ML-r²SCAN+rVV10 with HSE06 band edges gives monolayer Sb2Te3 on Pb(100) (remark: this method failed a lab check) an electron injection barrier of -0.22 eV.

ML-r²SCAN+rVV10 with HSE06 band edges gives monolayer GaSe on TiN(100) (remark: this method failed a lab check) an electron injection barrier of 0.26 eV.

ML-r²SCAN+rVV10 with HSE06 band edges predicts that monolayer GeS on Bi(0001) (remark: this method failed a lab check) has an electron injection barrier of 1.06 eV.

ML-r²SCAN+rVV10 with HSE06 band edges predicts that monolayer PbI2 on ZrN(100) (remark: this method failed a lab check) has an electron injection barrier of 0.45 eV.

ML-r²SCAN+rVV10 with HSE06 band edges predicts that the Ti3C2Cl2/1L SnS junction (remark: this method failed a lab check) has an electron injection barrier of 1.63 eV.

ML-r²SCAN+rVV10 with HSE06 band edges predicts that the Ca2N/1L α-In2Se3 (octahedral In down) junction (remark: this method failed a lab check) has an electron injection barrier of -0.22 eV.

ML-r²SCAN+rVV10 with HSE06 band edges gives the Fe(110)/1L MoTe2 junction (remark: this method failed a lab check) an electron injection barrier of 0.67 eV.

ML-r²SCAN+rVV10 with HSE06 band edges gives the IrTe2/1L MoSe2 junction (remark: this method failed a lab check) an electron injection barrier of 0.98 eV.

ML-r²SCAN+rVV10 with HSE06 band edges gives the ZrSiSe/1L GeSe junction (remark: this method failed a lab check) an electron injection barrier of 1.54 eV.

ML-r²SCAN+rVV10 with HSE06 band edges gives monolayer ZrS2 on Tl(10-10) (remark: this method failed a lab check) an electron injection barrier of 0.28 eV.

ML-r²SCAN+rVV10 with HSE06 band edges gives monolayer WSSe (S side down) on Sn(100) (remark: this method failed a lab check) an electron injection barrier of 0.49 eV.

ML-r²SCAN+rVV10 with HSE06 band edges gives the Hf(0001)/1L arsenene junction (remark: this method failed a lab check) an electron injection barrier of 1.07 eV.

ML-r²SCAN+rVV10 with HSE06 band edges predicts that the Cd(10-10)/1L PtTe2 junction (remark: this method failed a lab check) has an electron injection barrier of 0.66 eV.

ML-r²SCAN+rVV10 with HSE06 band edges predicts that the 1T-TaSe2/1L GeS junction (remark: this method failed a lab check) has an electron injection barrier of 1.81 eV.

ML-r²SCAN+rVV10 with HSE06 band edges predicts that the Zn(10-10)/1L MoSi2N4 junction (remark: this method failed a lab check) has an electron injection barrier of 0.55 eV.

ML-r²SCAN+rVV10 with HSE06 band edges gives the NiTe2/1L HfSe2 junction (remark: this method failed a lab check) an electron injection barrier of 0.25 eV.

ML-r²SCAN+rVV10 with HSE06 band edges gives the VSe2/1L BiOI junction (remark: this method failed a lab check) an electron injection barrier of 0.38 eV.

ML-r²SCAN+rVV10 with HSE06 band edges predicts that the Cu3Au(111)/1L WSi2N4 junction (remark: this method failed a lab check) has an electron injection barrier of 1.38 eV.

ML-r²SCAN+rVV10 with HSE06 band edges gives monolayer BiOI on TaSe2 (remark: this method failed a lab check) an electron injection barrier of 0.76 eV.

ML-r²SCAN+rVV10 with HSE06 band edges gives the Co(0001)/1L SnSe junction (remark: this method failed a lab check) an electron injection barrier of 0.72 eV.

ML-r²SCAN+rVV10 with HSE06 band edges predicts that monolayer Sb2Te3 on HfTe2 (remark: this method failed a lab check) has an electron injection barrier of 0.36 eV.

ML-r²SCAN+rVV10 with HSE06 band edges gives monolayer WSi2N4 on Ti3C2Cl2 (remark: this method failed a lab check) an electron injection barrier of 1.90 eV.

ML-r²SCAN+rVV10 with HSE06 band edges gives the Rh(111)/1L MoSi2N4 junction (remark: this method failed a lab check) an electron injection barrier of 0.72 eV.

ML-r²SCAN+rVV10 with HSE06 band edges predicts that the Al(110)/1L α-In2Se3 (tetrahedral In down) junction (remark: this method failed a lab check) has an electron injection barrier of 0.15 eV.